Rough figures, taken from calculations and perturbed at random.

Estimated conduction band offset Ec(WSi2N4) − Ec(HfNCl) for a WSi2N4/HfNCl heterobilayer (approximate r2SCAN+rVV10 with HSE06 band edges): 0.76 eV.
In approximate r2SCAN+rVV10 with HSE06 band edges, the conduction band offset Ec(PbO) − Ec(SrFI) associated with a PbO/SrFI heterobilayer is about -0.04 eV.
For reference, the approximate r2SCAN+rVV10 with HSE06 band edges conduction band offset Ec(Mo0.25W0.75S2) − Ec(HfSeS) for Mo0.25W0.75S2 on HfSeS is about 1.00 eV.
We consider a W0.25Mo0.75Te2/MoS2 heterobilayer, for which the approximate r2SCAN+rVV10 with HSE06 band edges conduction band offset Ec(Mo0.75W0.25Te2) − Ec(MoS2) is 0.20 eV.
Checked the approximate r2SCAN+rVV10 with HSE06 band edges conduction band offset Ec(InOBr) − Ec(ZnPS3) for an InOBr/ZnPS3 heterobilayer and got about -1.22 eV.
Density functional theory with approximate r2SCAN+rVV10 with HSE06 band edges puts the conduction band offset Ec(BiTeBr) − Ec(BiOBr) for a BiTeBr/BiOBr heterobilayer at -0.45 eV.
Next is a W0.75Mo0.25Te2/WSe2 heterobilayer, where approximate r2SCAN+rVV10 with HSE06 band edges puts the conduction band offset Ec(Mo0.25W0.75Te2) − Ec(WSe2) at about -0.4 eV.
The approximate r2SCAN+rVV10 with HSE06 band edges result for the conduction band offset Ec(MoSTe) − Ec(SnS2) of a MoSTe/SnS2 heterobilayer (remark: unreliable, as it has next to no gap) is 1.96 eV.
With the approximate r2SCAN+rVV10 with HSE06 band edges functional, the conduction band offset Ec(BiI3) − Ec(In2Se3-down) for BiI3 on In2Se3-down works out to -0.96 eV.
The conduction band offset Ec(ZrNCl) − Ec(BiClTe) for a ZrNCl/BiClTe heterobilayer, according to approximate r2SCAN+rVV10 with HSE06 band edges, is about -0.13 eV.
